Properties predicted by machine learning for materials that may not exist (not first-principles results)

GaAs0.9375P0.0625/Al0.5Ga0.5As0.5P0.5 on Ge(001)
functional: ML-HSE06+SOC
remark: this method failed a lab check
barrier height for holes going from the first layer to the second layer: 0.42 eV

InAlAs (In fraction 0.5625)/InAlP (In fraction 0.5625), pseudomorphic on InP(001)
functional: ML-HSE06+SOC
remark: this method failed a lab check
barrier height for holes going from the first layer to the second layer: 0.30 eV